Machine-learning estimates, not calculations

Formula	Symmetry	Case	Functional	Remark	Result
beta-Ga2O3	C2/m	Be on Ga's site next to Re on Ga's site	ML-predicted HSE06 hybrid DFT	shallow levels aren't counted	E(0/+) - E_VBM 2.94 eV
hafnium oxide (HfO₂)	Pca2₁	iron in an interstitial position next to a zirconium-for-hafnium substitution	estimated HSE06 hybrid DFT	shallow levels aren't counted	E(2-/-) - E_VBM 5.34 eV
wurtzite GaN	P63mc	C on Ga's site next to Sr on Ga's site	ML-estimated HSE06 hybrid DFT	shallow levels aren't counted	E(0/+) - E_VBM 0.84 eV
alpha-Al₂O₃	-	chromium in an interstitial position next to a tantalum-for-aluminum substitution	estimated HSE06 hybrid DFT	shallow levels aren't counted	E(+/2+) - E_VBM 4.56 eV
diamond cubic Si	Fd-3m	interstitial C next to interstitial Cu	surrogate HSE06 hybrid DFT	shallow levels aren't counted	E(0/+) - E_VBM 0.45 eV
3C-SiC	F-43m	Bi on Si's site next to P on C's site	ML-predicted HSE06 hybrid DFT	shallow levels aren't counted	E(+/2+) - E_VBM 2.04 eV